## Ca3Sn2O7 (Cmc21), (010) surface
ML-r²SCAN results
ionization energy: 5.6 eV

## SnMo2O8 (#5)
ML-r2SCAN+rVV10, averaged at 300 K results
mean hole mass: 4 mₑ

## Cr4MnAl (#123), (1 1 2) facet
an ML model of the study of adsorption in HSE06+D4 (starting from r2SCAN's structures) results
adsorption energy of OH by HSE06+D4: -1.6 eV

## Ba2Tb2Mn4O11 (#72), (1 0 1) facet
an ML model of the study of adsorption in HSE06 (starting from r2SCAN's structures) results
adsorption energy of H by HSE06: -1.1 eV